# Properties predicted by machine learning for possibly hypothetical materials (not simulated directly)

According to ML-DFT-r2SCAN, AuPd₂Ca₈ (Cm) has a predicted band gap E_g of 0.0 eV.

According to ML-DFT-r2SCAN, Hf2N2S (P-3m1) (remark: without LO-TO splitting) has a highest phonon wavenumber at q = 0 (without LO–TO splitting) of 616 cm⁻¹.

According to ML-r²SCAN with HSE06 band edges, the point defect Pd_F in YSrF₅ (C2/c) (remark: further charges may be stable) has an E(0/−1) - E_VBM of 5.4 eV.

According to ML-r²SCAN with HSE06's shift, a-Al₂₅.₂B₁₇.₅O₄₄.₂N₁₃.₂ (remark: a learned potential made the glass; this method failed a lab check) has a predicted Tauc gap of 5.5 eV.

According to ML-r²SCAN with HSE06 band edges, the point defect Si_P in BeP₂ (C2/c) (remark: further charges may be stable) has an E(0/−1) - E_VBM of 0.5 eV.

At the ML-DFT-HSE06 level, the point defect Va_O in Ni₆Zn₉Sr₃Ba₂O₂₀ (P2/c) (remark: further charges may be stable) shows an E(+1/0) - E_VBM of 1.8 eV.

At the ML-DFT-r2SCAN level, CaSb2S4 (Pnma) shows a hole effective mass m_p* of 1.2 m₀.

At the ML-r²SCAN+U level, BiSr₃GeO₆ (P2₁/c) shows a hole effective mass m_p* of 1.5 m₀.

According to ML-r²SCAN+rVV10 with HSE06 band edges, Au (111)/TlBiTe₂ (101̄4) (remark: this method failed a lab check) has an E_c − E_F at the interface of -0.3 eV.

According to ML-r²SCAN with HSE06 band edges, the ZnO (0001)/Sn interface (remark: this method failed a lab check) has an E_c − E_F at the interface of -0.2 eV.

At the ML-r²SCAN+rVV10 level, YSiNi₆Pt₇ (P4/nmm) shows a shear modulus μ of 82 GPa.

At the ML-DFT-r2SCAN level, amorphous In41Al34Zr25 oxide (remark: a learned potential made the glass) shows a low-frequency dielectric constant of 15.

At the ML-DFT-r2SCAN level, the Ag₂BRu (3 0 1̄) surface (C2) shows a γ_surf of 1.3 J m-2.

According to ML-r²SCAN+U, with HSE06's ε∞, Al₃SmSr₂O₈ (P2₁) has a static relative permittivity of 12.

At the ML-HSE06 + spin-orbit coupling level, the GaAsP (P fraction 0.3125)/ZnS₀.₁₂₅Se₀.₈₁₂₅Te₀.₀₆₂₅ heterojunction, strained to GaAs (001) (remark: this method failed a lab check) shows a band offset CBM(second layer) − CBM(first layer) of 0.0 eV.

At the ML-r²SCAN+rVV10 level, amorphous Zr19Sb32Se49 (remark: a learned potential made the glass) shows a mass density of 5.4 g/cm³.

According to ML-DFT-r2SCAN, a-Bi-Si-O (cation ratio Bi:Si = 84:16) (remark: a learned potential made the glass) has a low-frequency dielectric constant of 23.

According to ML-r²SCAN+rVV10, Te₁₅H₉BrN₂O₃S (P1̄) has a conduction-band effective mass of 0.8 m₀.

According to ML-DFT-r2SCAN, W5NiF8 (P1) has an E_form of -1.7 eV per atom.

According to ML-r²SCAN+rVV10, Mg3(WO3)2Cl2 (C2/m) has a predicted band gap E_g of 1.7 eV.

At the ML-DFT-r2SCAN level, Zn₅Cu₄Sc₂ (Fmmm) shows an incompressibility of 106 GPa.

According to ML-DFT-r2SCAN, PtAg₃In₂Ca₁₂ (P4₂/mnm) has a predicted band gap E_g of 0.0 eV.

At the ML-HSE06 + spin-orbit coupling level, the In₀.₆₂₅Ga₀.₃₇₅As₀.₈₇₅P₀.₁₂₅/In₀.₈₁₂₅Al₀.₁₈₇₅As₀.₆₈₇₅P₀.₃₁₂₅ heterojunction, strained to Zn₀.₁₂₅Cd₀.₈₇₅Se (001) (remark: this method failed a lab check) shows a band offset VBM(first layer) − VBM(second layer) of 0.2 eV.

At the ML model of the study of adsorption in HSE06+D4 (starting from r²SCAN's structures) level, the CuIn₂Ge₂O₈ (2 1 1̄) surface (Cm) shows a HSE06-D4 adsorption energy of OH of 1.2 eV.